Surrogate-model predictions

Crystal & Theory & Remark & Work of separation [J/m²] \\
\hline
cubic V$_3$Sb(100)/trigonal CaIr$_2$P$_2$(10-10) stack & surrogate r2SCAN+rVV10 & this method failed a lab check: work of separation & 2.91 \\
Mg(0001)–CaZrO$_3$(001) interface & surrogate r2SCAN+rVV10 & this method failed a lab check: a work of adhesion's change between two substrates & 0.95 \\
hexagonal YB$_2$(10-11)/tetragonal Mo$_5$Si$_3$(100) stack & surrogate r2SCAN+rVV10 & - & 3.56 \\
Fm-3m Co2FeAl(110) on Pnma Ir2Si(100) & surrogate r2SCAN+rVV10 & - & 3.98 \\
monoclinic Ga$_2$S$_3$(010)/orthorhombic CuSbS$_2$(001) stack & surrogate r2SCAN+rVV10 & - & 0.49 \\
Nb(110)–GaPO$_4$(01−12) interface & surrogate r2SCAN+rVV10 & this method failed a lab check: a work of adhesion's change between two substrates & 2.27 \\
rock-salt InTe(100)/antiperovskite Ti$_3$InN(100) stack & surrogate r2SCAN+rVV10 & - & 2.17 \\
cubic RhSi(110)/fcc Pt(110) stack & surrogate r2SCAN+rVV10 & - & 4.35 \\
cubic HoTl(100)/half-Heusler YNiSb(110) stack & surrogate r2SCAN+rVV10 & this method failed a lab check: work of separation & 2.32 \\
hexagonal HfB$_2$(0001)/emplectite BiCuS$_2$(001) stack & surrogate r2SCAN+rVV10 & this method failed a lab check: work of separation & 3.19 \\
Fd-3m YPt2(110) on Pm-3m NbIr3(110) & surrogate r2SCAN+rVV10 & - & 4.78 \\
tetragonal WSi$_2$(001)/CsCl-type YbIn(110) stack & surrogate r2SCAN+rVV10 & - & 2.55 \\
orthorhombic InBr(010)/stannite Cu$_2$CdSnTe$_4$(001) stack & surrogate r2SCAN+rVV10 & - & 0.4 \\
cubic BaZrO$_3$(110)/orthorhombic CaB$_2$O$_4$(001) stack & surrogate r2SCAN+rVV10 & - & 1.02 \\
tetragonal V$_3$B$_2$(110)/cubic Mo$_3$Si(110) stack & surrogate r2SCAN+rVV10 & - & 5.41 \\
1T-PdTe$_2$(0001)/cubic SrN$_2$O$_6$(111) stack & surrogate r2SCAN+rVV10 & this method failed a lab check: work of separation & 0.18 \\
tetragonal BaNb$_7$O$_9$(001)/cubic YPd$_3$(100) stack & surrogate r2SCAN+rVV10 & - & 2.29 \\
cubic AuZn(110)/hexagonal C(0001) stack & surrogate r2SCAN+rVV10 & - & 0.44 \\
Cmcm CrB(010) on Pm-3m Ti3AlC(100) & surrogate r2SCAN+rVV10 & - & 6.58 \\
hcp Er(10-10)/orthorhombic YGe$_3$(010) stack & surrogate r2SCAN+rVV10 & - & 3.36 \\
tetragonal CoPt(101)/orthorhombic PdGe(101) stack & surrogate r2SCAN+rVV10 & - & 3.31 \\
trigonal Mg$_4$Ta$_2$O$_9$(0001)/cubic BN(111)A stack & surrogate r2SCAN+rVV10 & - & 2.61 \\
rhombohedral BaGeF$_6$(01-12)/ferroelectric orthorhombic HfO$_2$(110) stack & surrogate r2SCAN+rVV10 & - & 1.67 \\
cubic LuPd(110)/NaCl-type ErAs(100) stack & surrogate r2SCAN+rVV10 & - & 1.7 \\
Zr(0001)–TiAl-terminated Ti$_3$AlN(001) interface & surrogate r2SCAN+rVV10 & this method has passed no lab check, and failed one on pairs that react & 3.48 \\
AlB2-type YbSi$_2$(10-11)/orthorhombic KNbO$_3$(010) stack & surrogate r2SCAN+rVV10 & this method failed a lab check: work of separation & 1.42 \\
cubic Bi$_2$Sn$_2$O$_7$(110)/tetragonal InGaSb$_2$(100) [zincblende (110)] stack & surrogate r2SCAN+rVV10 & - & 0.71 \\
Ag(001)–ZrSi(210) interface & surrogate r2SCAN+rVV10 & this method has passed no lab check, and failed one on pairs that react & 2.14 \\
hexagonal LaGa$_2$(0001)/cubic SrPd$_2$(111) stack & surrogate r2SCAN+rVV10 & - & 2.14 \\
Ce(111) on Hf-ended SrHfO3(101) (orthorhombic perovskite structure) & surrogate r2SCAN+rVV10 & this method failed a lab check: a work of adhesion's change between two substrates & 1.84 \\
Pm-3m CoAl(110) on P42/mnm IrO2(100) & surrogate r2SCAN+rVV10 & - & 3.55 \\
tetragonal WB(001)/cubic PtAl(100) stack & surrogate r2SCAN+rVV10 & - & 3.32 \\